Room-temperature ML-estimated lattice constant of AlS<sub>4</sub>Se<sub>4</sub>W<sub>4</sub> (F-43m): 11.39 Å